crystal  space group  system  theory  remark  result
AlZrCuPd  P4mm, tetragonal  -  ML-r2SCAN meta-GGA  -  interband imaginary permittivity ε″ at 0.5 eV 46
Co2Pd3Be4  I4/mmm  -  ML-r2SCAN meta-GGA  -  atomization energy per atom 4.5 eV atom⁻¹
Cs2Cr2O7  C2/c  -  ML-r2SCAN meta-GGA  -  vib. free energy (600 K) -102 meV per atom
AgFe2N  P6_3/mmc, hexagonal  -  ML-r2SCAN meta-GGA  probably metallic, and in good metals electrons carry most of the heat  amorphous limit of the lattice thermal conductivity 1.2 W m-1 K-1
UNa2LiS4  P2/m, monoclinic  -  ML-r2SCAN meta-GGA  -  spacing between the uppermost valence band and the next one of like spin 0.23 eV
Al3Cu2NiZrY2  Amm2, orthorhombic  -  ML-r2SCAN meta-GGA  -  650 nm reflectance 53 %
NpCsRb2Se4  P2/m, monoclinic  -  ML-r2SCAN+rVV10  -  energy offset of the next same-spin conduction band 0.0 eV
Ba2InB2O6Cl  P2_1/m, monoclinic  -  ML-r2SCAN shifted to the HSE06 gap  -  ν_d 54
Cu2AlTe4  C2/m, monoclinic  -  ML-r2SCAN+rVV10  -  mean imaginary dielectric constant ε₂ due to interband transitions at wavelengths of 800 to 2500 nm 24
Sc3PSi  Cmcm, orthorhombic  -  ML-r2SCAN meta-GGA  -  interband imaginary permittivity ε″ at 1.5 eV 13
ZnLaSiSb  P4/nmm, tetragonal  -  ML-r2SCAN+rVV10  -  resistivity–mean free path product along the worst axis 174 ×10⁻¹⁶ Ω m²
Fe5BO8  Pbcm, orthorhombic  at 300 K  ML-r2SCAN+U  -  Λ_median of heat-carrying phonons 36 nm
TlUP2O8  P-3m1, trigonal  -  ML-r2SCAN+U+rVV10  -  cell volume per atom 17 Å3/atom
Fe6VMn3Hf4B10  P3m1, trigonal  -  ML-r2SCAN meta-GGA  -  modulus of the electron spin polarization P(E_F) 6 %
CaZn2Pt2  P21/m  -  ML-r2SCAN meta-GGA  -  interband imaginary permittivity ε″ at 1.25 eV 27
AuSrBa3  Cm, monoclinic  -  ML-r2SCAN meta-GGA  -  bulk modulus under hydrostatic loading 11 GPa
film of tetragonal SnO2(100) on monoclinic MoO2(100), lattice match 3  -  -  ML-r2SCAN+rVV10  -  minimum atom–atom distance between film and substrate 2.0 Å
CaBa8Sb6  R-3, rhombohedral  at 300 K  ML-r2SCAN+rVV10  -  C_V/V 1.0 MJ/(m³ K)
YCa2Pt2  I4/mmm  -  ML-r2SCAN meta-GGA  -  solar absorptivity of the opaque material 46 %
HfCo3Cu2Se8  Pmna, orthorhombic  -  ML-r2SCAN meta-GGA  -  spin-orbit-corrected formation energy per atom -0.5 eV atom⁻¹
Hf(0001)/C40-type TaSi2(11−21) interface  -  -  ML-r2SCAN+rVV10  this method failed a lab check  W_ad (capped at 2γ_metal) 4.2 J m-2
C34H28Cl4Cu2Sr2O8  P-1  -  ML-r2SCAN+rVV10 shifted to the HSE06 gap  -  birefringence at a wavelength of 589 nm 0.4
Sn3Ca4GeN8  R-3m, rhombohedral  -  ML-r2SCAN shifted to the HSE06 gap  -  direct absorption coefficient at 589 nm 0 per μm
Al3TiLa  Cmcm, orthorhombic  -  ML-r2SCAN meta-GGA  -  stiffness coefficient c12 51 GPa
Mn3Ca2Mg4  P2/m  -  ML-r2SCAN meta-GGA  probably metallic, and in good metals electrons carry most of the heat  amorphous limit of the lattice thermal conductivity 0.73 W m-1 K-1
AlRb2As2  P2_1/c, monoclinic  -  ML-HSE06 hybrid DFT  -  estimated E_g^SOC 1.8 eV
TiLa2O4Se  Pbcm, orthorhombic  -  ML-r2SCAN meta-GGA  -  mass-specific isochoric heat capacity at 298 K 0.35 J/(g K)
GaZnCu2Ba2  Ibam, orthorhombic  -  ML-r2SCAN meta-GGA  -  figure of merit ρλ along the optimal transport axis 14 ×10⁻¹⁶ Ω m²
Ga2PtPd3La2  P3m1, trigonal  -  ML-r2SCAN meta-GGA  -  bulk modulus under hydrostatic loading 93 GPa
Sr2OF2  P42/nmc  -  ML-r2SCAN shifted to the HSE06 gap  -  birefringence at a wavelength of 589 nm 0.015
Cr2CoTe2Se2  Fd-3m  -  ML-r2SCAN meta-GGA  -  longitudinal wave speed c_L 4.1 km/s
ThCaRb2Te4  P2/m, monoclinic  -  ML-r2SCAN + SOC  -  conduction-band spin splitting 0 meV